Learned estimates of DFT results for known or invented materials (not simulated directly).

[ML-r2SCAN+rVV10] Sb (0001) on Pt2Si (101) (remark: this method failed a lab check): work of adhesion (at most twice the metal's surface energy) = 0.6 J/m²
[ML-r2SCAN+rVV10] CuZn(110) on LaPO4(010) (monazite structure) (remark: this method failed a lab check): work of adhesion (at most twice the metal's surface energy) = 0.5 J/m²
[ML-r2SCAN+rVV10] Pt(111) on Si-ended Mo3Si(110) (A15 structure) (remark: this method failed a lab check): work of adhesion (at most twice the metal's surface energy) = 4.3 J/m²
[ML-r2SCAN+rVV10] Ru(0001) on SiO2(001) (α-cristobalite structure) (remark: this method failed a lab check): work of adhesion (at most twice the metal's surface energy) = 2.2 J/m²
[ML-r2SCAN+rVV10] Al3Sc(111) on Y2O3(110) (bixbyite structure) (remark: this method failed a lab check): work of adhesion (at most twice the metal's surface energy) = 1.2 J/m²
[ML-r2SCAN+rVV10] Rh(111) on VC(110) (rock salt structure) (remark: this method failed a lab check): work of adhesion (at most twice the metal's surface energy) = 5 J/m²
[ML-r2SCAN+rVV10] Pd (111) on SrSnO3 (001) (remark: this method failed a lab check): work of adhesion (at most twice the metal's surface energy) = 1.6 J/m²
[ML-r2SCAN+rVV10] Cu (111) on CeO2 (111) (remark: this method failed a lab check): work of adhesion (at most twice the metal's surface energy) = 1.2 J/m²
[ML-r2SCAN+rVV10] Pb (111) on LaPO4 (010) (remark: this method failed a lab check): work of adhesion (at most twice the metal's surface energy) = 0.35 J/m²
[ML-r2SCAN+rVV10] CuZn (110) on Ti-terminated TiB2 (0001) (remark: this method failed a lab check): work of adhesion (at most twice the metal's surface energy) = 3.2 J/m²
[ML-r2SCAN+rVV10] CuZn (110) on MgO (001) (remark: this method failed a lab check): work of adhesion (at most twice the metal's surface energy) = 0.6 J/m²
[ML-r2SCAN+rVV10] Ni (001) on InTaO4 (010) (remark: this method failed a lab check): work of adhesion (at most twice the metal's surface energy) = 1.8 J/m²
[ML-r2SCAN+rVV10] In (101) on quartz-type GeO2 (0001) (remark: this method failed a lab check): work of adhesion (at most twice the metal's surface energy) = 0.32 J/m²
[ML-r2SCAN+rVV10] W (110) on Ti-terminated Ti5Si3 (0001) (remark: this method failed a lab check): work of adhesion (at most twice the metal's surface energy) = 3.9 J/m²
[ML-r2SCAN+rVV10] Tl (0001) on LiYF4 (101) (remark: this method failed a lab check): work of adhesion (at most twice the metal's surface energy) = 0.29 J/m²
[ML-r2SCAN+rVV10] CoAl (110) on β-gallia-type Ga2O3 (100) (remark: this method failed a lab check): work of adhesion (at most twice the metal's surface energy) = 0.9 J/m²